Output of a DFT surrogate for possibly hypothetical materials

hexagonal Sc1 Se1 [No. 194]
functional: ML-r²SCAN
mean linear CTE at 300 K: 12.7 10⁻⁶/K